## Ag4Cd2F9 [C2/c]
ML-HSE results
predicted E$_{gap}$: 0.1 eV

## SrBrF$_{3}$ [P$\bar{6}$m2, #187]
ML-PBE0 results
predicted E$_{gap}$: 4.6 eV

## Er2O2(SO4) [C2/c]
ML-GW (G0W0@r2SCAN) results
remark: 4f levels left out
predicted E$_{gap}$: 8.4 eV

## W$_{3}$Te$_{2}$S$_{4}$ [C2/c, #15]
ML-HSE results
predicted E$_{gap}$: 1.1 eV

## Sr$_{6}$TeW$_{3}$O$_{18}$ [P2$_{1}$/m, #11]
ML-GW (G0W0@r2SCAN) results
predicted E$_{gap}$: 5.3 eV

## GaZr4Se8 [F-43m]
ML-HSE results
predicted E$_{gap}$: 0.0 eV

## C$_{13}$H$_{13}$IO$_{3}$Cl [P$\bar{1}$, #2]
ML-HSE results
predicted E$_{gap}$: 3.7 eV

## TiMo$_{6}$S$_{14}$Cl$_{12}$ [R$\bar{3}$m, #166]
ML-HSE results
predicted E$_{gap}$: 2.6 eV